Estimated by a model fitted to DFT

crystal  space group  case  theory  remark  result
HfO2  Pca21  La on Hf's site next to Lu on Hf's site  ML-predicted HSE06  shallow levels aren't counted  (0/2-) transition level below the conduction band 4.99 eV
2H-MoS2  P63/mmc  Ti on Mo's site next to Zr on Mo's site  ML-HSE06  shallow levels aren't counted  (2-/3-) triple acceptor level below the conduction band 0.4 eV
w-AlN  -  complex of a zinc atom occupying an aluminum lattice site and a manganese atom occupying an aluminum lattice site (Zn_Al–Mn_Al)  ML-estimated HSE06  shallow levels aren't counted  (1+/0) donor level below the conduction band 4.5 eV
rutile GeO2  P42/mnm  complex of a tungsten atom occupying a germanium lattice site and an arsenic atom occupying a germanium lattice site (W_Ge–As_Ge)  ML-predicted HSE06  shallow levels aren't counted  (1+/0) donor level below the conduction band 0.29 eV